Surrogate-model predictions.

ML-r2SCAN run on BiP5O14(102) surface in Pnma finished: VBM depth below vacuum = 8.20 eV
an ML model of a dielectric-dependent hybrid with spin–orbit coupling run on SrHfO3/Ba0.5Ca0.5Zr0.25Hf0.75O3 heterojunction on SrZr0.5Hf0.5O3(001) (remark: this method failed a lab check) finished: VBO (SrHfO3 relative to Ba0.5Ca0.5Zr0.25Hf0.75O3) = 0.00 eV
ML-r2SCAN run on Zr2Ge3Si in C222_1, Ge/Si site exchange, charge: 0 finished: defect formation energy E_form of a closely spaced antisite pair = -0.01 eV
ML-r²SCAN+U run on Ag2ZnNiF6 in P-1 finished: predicted band gap Eg = 2.15 eV